# Learned estimates of DFT results for possibly hypothetical materials (not simulated directly)

[ML-r²SCAN] Ca6VN5 in P63/mcm: mean electron mass = 1.43 m_e
[ML-r²SCAN] YMg2SeF7 in P-1: mean electron mass = 2.40 m_e